Estimates for ideal, clean interfaces

compound & method & remark & result \\
\hline
Cmcm BaPd(010)/Im-3m W(100) stack & surrogate r2SCAN+rVV10 & - & separation work 2.4 J m-2 \\
P63/mmc MoSe2(0001)/Fm-3m K2PdCl6(111) stack & surrogate r2SCAN+rVV10 & - & separation work 0.27 J m-2 \\
Fm-3m Co2FeAl(110)/R-3m B(11-20) stack & surrogate r2SCAN+rVV10 & this method failed a lab check: work of separation & separation work 3.51 J m-2 \\
Li(110)/CaSnO3(001) & surrogate r2SCAN+rVV10 & this method failed a lab check: a work of adhesion's change between two substrates & ideal work of separation (W_sep) 3.05 J m-2 \\
Fm-3m Yb(111)/P4/mmm NbIr(110) stack & surrogate r2SCAN+rVV10 & - & separation work 2.74 J m-2 \\
W(110) on C(0001) (graphite structure) & surrogate r2SCAN+rVV10 & this method failed its lab check & ideal work of separation (W_sep) 0.67 J m-2 \\
Pm-3m CsHgF3(110)/I-42d CuGaS2(110) stack & surrogate r2SCAN+rVV10 & - & separation work 0.92 J m-2 \\
P6422 TaSi2(0001) on Fm-3m NaH(100) & surrogate r2SCAN+rVV10 & this method failed a lab check: work of separation & separation work 1.26 J m-2 \\